# Approximate values from a learned model for possibly hypothetical materials

ML-DFT-r2SCAN run on largely disordered HfY/HfO₂ stack (remark: a learned potential made the glass) finished: work of separation with slabs frozen at the interface geometry = 4.3 J/m2
ML-DFT-r2SCAN run on Ir3Al on amorphous HfO2 with 4.5 O/nm² between them (remark: a learned potential made the glass) finished: work of separation with slabs frozen at the interface geometry = 3.2 J/m2
ML-DFT-r2SCAN run on Be₃Nb/SiO₂ stack (remark: a learned potential made the glass) finished: work of separation with slabs frozen at the interface geometry = 2.2 J/m2
ML-DFT-r2SCAN run on crystalline MoScN₂/HfO₂ stack, with 4.5 interfacial O atoms per nm² (remark: a learned potential made the glass) finished: work of separation with slabs frozen at the interface geometry = 4.4 J/m2
ML-DFT-r2SCAN run on Au₃Os/SiO₂ stack (remark: a learned potential made the glass) finished: work of separation with slabs frozen at the interface geometry = 0.1 J/m2
ML-DFT-r2SCAN run on Pb3Be on amorphous HfSiO4 (remark: a learned potential made the glass) finished: work of separation with slabs frozen at the interface geometry = 0.4 J/m2
ML-DFT-r2SCAN run on Ta3Zr on amorphous ZrO2 (remark: a learned potential made the glass) finished: work of separation with slabs frozen at the interface geometry = 3.8 J/m2
ML-DFT-r2SCAN run on largely disordered Hf₃Rh/Al₂O₃ stack (remark: a learned potential made the glass) finished: work of separation with slabs frozen at the interface geometry = 4.1 J/m2
ML-DFT-r2SCAN run on largely disordered La/HfSiO₄ stack (remark: a learned potential made the glass) finished: work of separation with slabs frozen at the interface geometry = 3.2 J/m2
ML-DFT-r2SCAN run on largely disordered ReCd/HfO₂ stack (remark: a learned potential made the glass) finished: work of separation with slabs frozen at the interface geometry = 1.2 J/m2
ML-DFT-r2SCAN run on crystalline HfWC₂/HfO₂ stack, with 4.5 interfacial O atoms per nm² (remark: a learned potential made the glass) finished: work of separation with slabs frozen at the interface geometry = 3.3 J/m2
ML-DFT-r2SCAN run on Ir3Fe on amorphous Al2O3 with 2 O/nm² between them (remark: a learned potential made the glass) finished: work of separation with slabs frozen at the interface geometry = 1.6 J/m2
ML-DFT-r2SCAN run on crystalline AlNb on amorphous HfO2 (remark: a learned potential made the glass) finished: work of separation with slabs frozen at the interface geometry = 2.5 J/m2
ML-DFT-r2SCAN run on crystalline PtTiC₂/Al₂O₃ stack, with 4.5 interfacial O atoms per nm² (remark: a learned potential made the glass) finished: work of separation with slabs frozen at the interface geometry = 2.5 J/m2
ML-DFT-r2SCAN run on Mo₃Bi/HfO₂ stack (remark: a learned potential made the glass) finished: work of separation with slabs frozen at the interface geometry = 0.5 J/m2
ML-DFT-r2SCAN run on crystalline W3Al on amorphous HfSiO4 with 4.5 O/nm² between them (remark: a learned potential made the glass) finished: work of separation with slabs frozen at the interface geometry = 1.6 J/m2
ML-DFT-r2SCAN run on PbTi/SiO₂ stack (remark: a learned potential made the glass) finished: work of separation with slabs frozen at the interface geometry = 0.1 J/m2
ML-DFT-r2SCAN run on GaRh/ZrO₂ stack, with 4.5 interfacial O atoms per nm² (remark: a learned potential made the glass) finished: work of separation with slabs frozen at the interface geometry = 3.0 J/m2
ML-DFT-r2SCAN run on BaRh/ZrO₂ stack (remark: a learned potential made the glass) finished: work of separation with slabs frozen at the interface geometry = 2.3 J/m2
ML-DFT-r2SCAN run on Ba₃Ni/Al₂O₃ stack (remark: a learned potential made the glass) finished: work of separation with slabs frozen at the interface geometry = 2.2 J/m2
ML-DFT-r2SCAN run on CrHf/ZrO₂ stack (remark: a learned potential made the glass) finished: work of separation with slabs frozen at the interface geometry = 4.1 J/m2
ML-DFT-r2SCAN run on crystalline Sc₃Ir/SiO₂ stack (remark: a learned potential made the glass) finished: work of separation with slabs frozen at the interface geometry = 3.5 J/m2
ML-DFT-r2SCAN run on Sr/Al₂O₃ stack, with 4.5 interfacial O atoms per nm² (remark: a learned potential made the glass) finished: work of separation with slabs frozen at the interface geometry = 2.5 J/m2
ML-DFT-r2SCAN run on crystalline Nb₃YN₄/HfO₂ stack (remark: a learned potential made the glass) finished: work of separation with slabs frozen at the interface geometry = 2.2 J/m2